Estimates, from a fitted model

# ML-estimated fundamental gap [eV]; ML-estimated linear thermal expansion coefficient [10⁻⁶/K]; ML-estimated heat of formation [eV/at.]; ML-estimated melting point [K]; ML-estimated Debye characteristic temperature [K]
K3La0.98Ce0.02P2O8 is 7.58, 18.7, -2.95, 1538, 400
Mg3N1.96C0.04 is 2.84, 11.2, -0.94, 1988, 730
I0.6Br0.4 is 1.55, 52.3, -0.12, 331, 100
NaHgAsSe3 is 1.91, 21.1, -0.46, 688, 150
Li2HgPbSe4 (lithium mercury lead selenide) is 1.14, 10.4, -0.66, 920, 170
CsNb0.37Ta0.63O3 (cesium niobium tantalum oxide) is 3.73, 14.5, -2.83, 1534, 270
Tl3CrCdSe4 (thallium chromium cadmium selenide) is 1.10, 14.8, -0.49, 906, 140
Na2ZnGeS4 is 3.22, 19.3, -1.01, 1092, 270